Learned estimates of DFT results for known or invented materials (not simulated directly):

With ML-r²SCAN, we obtain for the (100) surface of Hf3CoC in Cmcm an E$_{vac}$ − E$_F$ of 3.80 eV.

With ML-r2SCAN+rVV10, we obtain for CsBa$_5$SiAsO$_2$ in No. 26 an E$_f$ of -1.56 eV atom⁻¹.

Calculations on amorphous Al-Y-O-N (cation ratio Al:Y = 73:27, N/(N+O) = 0.46) with ML-r2SCAN+rVV10 (remark: a learned potential made the glass) yield a tensile modulus of 155 GPa.

With ML-r2SCAN on a learned potential's paths, we obtain for lanthanum interstitial migration in La$_3$WO$_6$Cl$_3$ in No. 176 (ion charge: 1, path: the easiest) a diffusion energy barrier of 1.90 eV.

With ML-r2SCAN+rVV10, we obtain for amorphous Al$_{0.38}$Si$_{0.35}$Hf$_{0.27}$O$_x$ (remark: a learned potential made the glass) a mass density (ρ) of 4.63 g/cm^3.

Calculations on hexagonal Co3La2WZn in P6mm, no. 183 with ML-r2SCAN, quasi-harmonic to first order yield a r2SCAN-calculated average linear thermal expansivity at T = 300 K of 10.8 10⁻⁶/K.

With ML-HSE06+SOC, we obtain for InAs/Al0.25Ga0.75As0.25Sb0.75 on InAs(001) (remark: this method failed a lab check) a conduction band offset ΔE$_c$ (positive if lower in InAs) of 0.85 eV.

Calculations on YIn$_2$N$_3$ in No. 18 with ML-r²SCAN yield an E$_f$ of -0.62 eV atom⁻¹.